ML-r²SCAN+rVV10 with HSE06 band edges predicts that RuAl(110) in contact with WO3(010) has an electron barrier of -0.08 eV.